# Predictions of a model fitted to DFT for known or invented materials (not simulated directly)

Calculations on intermetallic LaY2Pd [Cmcm, no. 63] with ML-DFT-r2SCAN yield an ω_p,min of 1.9 eV. Calculations on Ba8V3Ag2PdAu2 [P-6m2] with ML-DFT-r2SCAN yield an ω_p,min of 1.2 eV. Calculations on barium strontium platinum fluoride (Ba5SrPt4F) [P4/mbm, no. 127] with ML-DFT-r2SCAN yield an ω_p,min of 1.7 eV. With ML-DFT-r2SCAN, we obtain for intermetallic La2Au3Os [Fmmm, no. 69] an ω_p,min of 2.5 eV. Calculations on B2TaW [P4/mmm, no. 123] with ML-DFT-r2SCAN yield an ω_p,min of 6.7 eV. With ML-DFT-r2SCAN, we obtain for intermetallic CaInPd3Pt [P2/m, no. 10] an ω_p,min of 3.5 eV. With ML-DFT-r2SCAN, we obtain for ZrTi2SbC [P-3m1, no. 164] an ω_p,min of 2.7 eV. Calculations on intermetallic Zr2Mo [Fmmm, no. 69] with ML-DFT-r2SCAN yield an ω_p,min of 4.1 eV. Calculations on Sr4Eu4Ge2Rh [I4/mmm] with ML-r²SCAN+rVV10 yield an ω_p,min of 0.7 eV. Calculations on Ga8FeCo2 [C2/m] with ML-DFT-r2SCAN yield an ω_p,min of 2.0 eV. With ML-DFT-r2SCAN, we obtain for VFe5P [P4/mmm] an ω_p,min of 3.1 eV. Calculations on intermetallic Sc3Pt12Al [P4/mmm, no. 123] with ML-DFT-r2SCAN yield an ω_p,min of 3.4 eV. Calculations on InCu2Ni3IrPd2 [C2, no. 5] with ML-DFT-r2SCAN yield an ω_p,min of 2.8 eV. With ML-DFT-r2SCAN, we obtain for zinc tin carbide (Zn2SnC) [Cmcm, no. 63] an ω_p,min of 2.6 eV. Calculations on Y4Hf4AlPd [C2/m] with ML-DFT-r2SCAN yield an ω_p,min of 1.6 eV. With ML-DFT-r2SCAN, we obtain for intermetallic BaPtCd [Pnma, no. 62] an ω_p,min of 3.0 eV. Calculations on Y18Sn3Te2P9S4 [P4/mmm] with ML-DFT-r2SCAN yield an ω_p,min of 2.0 eV. With ML-DFT-r2SCAN, we obtain for La3CoCu3 [Cmcm] an ω_p,min of 2.0 eV. Calculations on Ti4FeRh5 [P4/mmm] with ML-DFT-r2SCAN yield an ω_p,min of 2.5 eV. With ML-DFT-r2SCAN, we obtain for MnFePd7Ru3Au2 [R-3m, no. 166] an ω_p,min of 2.6 eV. With ML-DFT-r2SCAN, we obtain for Hf4Zr8Ti3Zn9 [P4/mmm] an ω_p,min of 1.3 eV. With ML-r²SCAN+rVV10, we obtain for La8P3Te4Se [R-3m, no. 166] an ω_p,min of 2.1 eV. Calculations on U8Mn8Fe16C7N [Cmcm, no. 63] with ML-DFT-r2SCAN yield an ω_p,min of 1.3 eV. With ML-DFT-r2SCAN, we obtain for ordered Al0.5In0.5 [Cmme, no. 67] an ω_p,min of 9.2 eV.